Estimates for ideal, clean interfaces

## monoclinic AlNbO4(20-1)/tetragonal MgF2(100) interface
estimated r2SCAN+rVV10 results
work of separation: 0.64 J/m²

## Fd-3m MgIn2S4(100) on Fm-3m BaO(100)
estimated r2SCAN+rVV10 results
work of separation: 0.64 J/m²

## body-centered tetragonal In(101)/rhombohedral MgCN2(11-20) interface
estimated r2SCAN+rVV10 results
remark: this method failed a lab check: work of separation
work of separation: 0.41 J/m²

## Fm-3m TaC(100) on Pnma NdBO3(101)
estimated r2SCAN+rVV10 results
remark: this method failed a lab check: work of separation
work of separation: 0.74 J/m²

## P63/m Si3N4(10-10) on Fm-3m KH(110)
estimated r2SCAN+rVV10 results
work of separation: 1.45 J/m²

## monoclinic Pt3Si(11-1)/tetragonal K2MgH4(001) interface
estimated r2SCAN+rVV10 results
remark: this method failed a lab check: work of separation
work of separation: 0.99 J/m²

## hexagonal TiB2(10-11)/L12 ScRh3(100) interface
estimated r2SCAN+rVV10 results
work of separation: 5.21 J/m²

## tetragonal ZnF2(100)/β-BeO2H2(001) interface
estimated r2SCAN+rVV10 results
work of separation: 0.92 J/m²

## Cmcm Hf3AlN(001) on I4/mcm Nb5Si3(101)
estimated r2SCAN+rVV10 results
work of separation: 4.04 J/m²

## hexagonal LiPd(10-10)/tetragonal Y2BiO2(001) interface
estimated r2SCAN+rVV10 results
work of separation: 2.77 J/m²

## P6/mmm TaB2(0001) on P63mc AlN(11-20)
estimated r2SCAN+rVV10 results
remark: this method failed a lab check: work of separation
work of separation: 2.66 J/m²

## cubic LuRh2(100)/fcc Pb(100) interface
estimated r2SCAN+rVV10 results
work of separation: 2.54 J/m²

## half-Heusler ZrCoBi(110)/orthorhombic SnS(100) interface
estimated r2SCAN+rVV10 results
work of separation: 1.09 J/m²

## Pm-3m LaZn(100) on Fm-3m Au(111)
estimated r2SCAN+rVV10 results
work of separation: 2.91 J/m²

## hexagonal SrP(10-10)/cubic TiCoSb(110) interface
estimated r2SCAN+rVV10 results
work of separation: 1.73 J/m²

## Fm-3m HoTe(100) on Pnma Cr3C2(101)
estimated r2SCAN+rVV10 results
work of separation: 2.29 J/m²

## Pm-3m AuZn(110) on Pnma PdSi(101)
estimated r2SCAN+rVV10 results
work of separation: 2.33 J/m²

## cubic Ba3SnO(100)/trigonal Sb2Te(0001) interface
estimated r2SCAN+rVV10 results
work of separation: 1.29 J/m²

## hexagonal PdTe(10-10)/bcc Na(110) interface
estimated r2SCAN+rVV10 results
work of separation: 1.45 J/m²

## Ca(111)/OsO2(101)
estimated r2SCAN+rVV10 results
remark: this method has passed no lab check, and failed one on pairs that react
work of separation: 3.07 J/m²

## P63/mcm Y5Ge3(0001) on F-43m CuI(111)A
estimated r2SCAN+rVV10 results
remark: this method failed a lab check: work of separation
work of separation: 1.83 J/m²

## cubic RuSi(100)/rock-salt CdO(100) interface
estimated r2SCAN+rVV10 results
work of separation: 2.15 J/m²

## Pd(111)/Si-terminated CoSi(111)
estimated r2SCAN+rVV10 results
remark: this method has passed no lab check, and failed one on pairs that react
work of separation: 3.98 J/m²

## trigonal CaMg2Sb2(0001)/tetragonal PbTiO3(100) interface
estimated r2SCAN+rVV10 results
work of separation: 1.34 J/m²

## β′-TaRu(111)/half-Heusler LiAlSi(100) interface
estimated r2SCAN+rVV10 results
remark: this method failed a lab check: work of separation
work of separation: 4.07 J/m²

## orthorhombic BaBr2(100)/SiO2(110) [I-42d] interface
estimated r2SCAN+rVV10 results
work of separation: 1.1 J/m²

## trigonal IrGe4(10-10)/orthorhombic NiSi(011) interface
estimated r2SCAN+rVV10 results
work of separation: 2.29 J/m²

## Ag(001) on LiTaO3(10−10) (lithium niobate structure)
estimated r2SCAN+rVV10 results
remark: this method failed a lab check: a work of adhesion's change between two substrates
work of separation: 0.63 J/m²

## Cmcm NbB(010) on P42/mnm SnO2(100)
estimated r2SCAN+rVV10 results
remark: this method failed a lab check: work of separation
work of separation: 3.91 J/m²

## CuAu(101)/C54-structured TiSi2(010)
estimated r2SCAN+rVV10 results
remark: this method has passed no lab check, and failed one on pairs that react
work of separation: 2.89 J/m²

## Ir(111) on SrSnO3(001) (orthorhombic perovskite structure)
estimated r2SCAN+rVV10 results
remark: this method failed a lab check: a work of adhesion's change between two substrates
work of separation: 1.86 J/m²

## hexagonal BN(0001)/tetragonal AgAuF4(100) interface
estimated r2SCAN+rVV10 results
work of separation: 0.37 J/m²